These calculated values have been blurred a little, so none is exact

[approximate HSE06 hybrid DFT] 4H-carborundum, Mg-N pair (Mg_{Si}–N_{C}): association energy for EF at the VBM (positive = bound) = 0.4 eV
[approximate HSE06 hybrid DFT] monoclinic hafnium(IV) oxide [P21/c, No. 14], F-S pair (F_{O}–S_{O}) (remark: F_O–S_O(+7) is lower with its parts further apart; F_O–S_O(+7) may not be converged; S_O(+8) may not be converged; a level of F_O–S_O may be missing): association energy for Fermi level at the host's own trapped hole's level (positive = bound) = -1.57 eV
[approximate HSE06 hybrid DFT] diamond cubic Si [Fd-3m], Sn on Si's site next to interstitial N: association energy for Sn_{Si}[0] + N_{i}[0] -> (Sn_{Si}–N_{i})[0] (positive = bound) = 0.54 eV
[approximate HSE06 hybrid DFT] wurtzite aluminium nitride, C-C pair (C_{N}–C_{N}): association energy for C_{N}[+1] + C_{N}[+1] -> (C_{N}–C_{N})[+2] (positive = bound) = 1.62 eV
[approximate HSE06 hybrid DFT] monoclinic ZrO2 [P21/c], Si on Zr's site next to interstitial H: association energy for Si_{Zr}[0] + H_{i}[+1] -> (Si_{Zr}–H_{i})[+1] (positive = bound) = 1.07 eV
[approximate HSE06 hybrid DFT] wurtzite gallium mononitride, Ca-Sc pair (Ca_{Ga}–Sc_{Ga}): association energy for Ca_{Ga}[−1] + Sc_{Ga}[0] -> (Ca_{Ga}–Sc_{Ga})[−1] (positive = bound) = -0.07 eV
[approximate HSE06 hybrid DFT] bixbyite yttrium sesquioxide, N-vacancy pair (N_{O}–v_{Y}): association energy for N_{O}[0] + v_{Y}[−3] -> (N_{O}–v_{Y})[−3] (positive = bound) = 0.12 eV
[approximate HSE06 hybrid DFT] theta-aluminum(III) oxide [C2/m, No. 12], Ga-Hf pair (Ga_{Al}–Hf_{Al}): association energy for Ga_{Al}[0] + Hf_{Al}[−1] -> (Ga_{Al}–Hf_{Al})[−1] (positive = bound) = 0.79 eV
[approximate HSE06 hybrid DFT] beta-gallium sesquioxide [C2/m, No. 12], Sn-Zn pair (Sn_{Ga}–Zn_{Ga}): association energy for EF at the CBM (positive = bound) = 0.56 eV
[approximate HSE06 hybrid DFT] cubic diamond (carbon), vacancy-H pair (v_{C}–H_{i}): association energy for v_{C}[0] + H_{i}[+1] -> (v_{C}–H_{i})[+1] (positive = bound) = 4.76 eV
[approximate HSE06 hybrid DFT] HfZrO4 [Pc], Y on Hf's site next to Y on Hf's site, an ordered alloy: association energy for Y_{Hf}[0] + Y_{Hf}[0] -> (Y_{Hf}–Y_{Hf})[0] (positive = bound) = 0.33 eV
[approximate HSE06 hybrid DFT] alpha-quartz SiO2 [P3221], C on O's site next to interstitial Cu: association energy for neutral defects (positive = bound) = 4.05 eV
[approximate HSE06 hybrid DFT] hafnium(IV) silicate [I41/amd, No. 141], B-H pair (B_{Si}–H_{i}): association energy for EF at midgap (positive = bound) = 1.58 eV
[approximate HSE06 hybrid DFT] cubic gallium monoarsenide, Cu-Sn pair (Cu_{Ga}–Sn_{Ga}): association energy for EF at the VBM (positive = bound) = 0.04 eV
[approximate HSE06 hybrid DFT] zinc blende SiGe, P-O pair (P_{Si}–O_{i}), atomically ordered alloy (remark: P_Si–O_i(+1) can rearrange into a lower defect; P_Si(+1) can rearrange into a lower defect): association energy for P_{Si}[+1] + O_{i}[0] -> (P_{Si}–O_{i})[+1] (positive = bound) = 0.13 eV
[approximate HSE06 hybrid DFT] rutile germanium(IV) oxide, As-N pair (As_{Ge}–N_{O}): association energy for As_{Ge}[+1] + N_{O}[−1] -> (As_{Ge}–N_{O})[0] (positive = bound) = 0.83 eV